Estimated by a model fitted to DFT

Within ML-estimated HSE06, a complex of a Ca_In substitution and Te substituting for O in cubic In2O3 is found to have a fixed-charge binding energy (q = +3) of 2.43 eV.

A missing aluminum atom beside lithium replacing an aluminum atom in α-Al2O3 (R-3c) was studied in estimated HSE06, where its pair binding energy (Li_Al(+1) + v_Al(+2) → Li_Al–v_Al(+3)) equals 0.45 eV.

The La_Ge-P_Ge complex in α-quartz GeO2 (P3121) was studied in ML-estimated HSE06, where its binding energy for all-neutral constituents equals 4.99 eV.

The Mn_Al substitutional defect next to Ge at a site normally held by Al in wurtzite AlN (P63mc) was studied in ML-predicted HSE06, where its binding energy associated with Ge_Al(+1) + Mn_Al(0) → Ge_Al–Mn_Al(+1) equals 0.06 eV.

The 1NN complex of Cu occupying one Si site with the O interstitial in α-quartz SiO2 was studied in ML-estimated HSE06, where its binding energy at E_F = mid-gap equals 1.66 eV.

A Mg-for-Al substitution neighboring a vanadium interstitial defect in rhombohedral AlLaO3 was studied in ML-estimated HSE06, where its binding energy Eb (Mg_Al^{-} + vanadium_i^{4+} -> (Mg_Al-vanadium_i)^{3+}, energy cost of separating the pair) equals 1.04 eV.

Within ML-predicted HSE06, a nearest-neighbor pair of N on the O site and Lu on the Ti site in tetragonal SrTiO3 is found to have a binding energy (positive if they attract) (Fermi level at mid-gap) of -0.35 eV.

Within ML-HSE06, Al on B's site next to F on As's site in cubic BAs is found to have a complex binding energy for total charge +1 of 1.4 eV.

The nearest-neighbour pair of substitutional Ga on the As site and I on the As sublattice in zinc-blende GaAs was studied in estimated HSE06, where its binding energy for all-neutral constituents equals 2.49 eV.

The 1NN complex of substitutional Ta on the Ga site with one S atom in place of a host N atom in hexagonal GaN was studied in ML-estimated HSE06, where its binding energy (Fermi level at mid-gap) equals -1.27 eV.

Within surrogate HSE06, Sc occupying one Y site immediately neighbouring the H_i defect in cubic Y2O3 (Ia-3) is found to have a binding energy of the +1 complex of 0.21 eV.

Zn on C's site next to interstitial vanadium (V, which isn't a vacancy) in C (Fd-3m) was studied in surrogate HSE, where its association energy (positive if bound) for Zn_C[2-] + vanadium_i[+] → (Zn_C-vanadium_i)[-] equals 3.83 eV.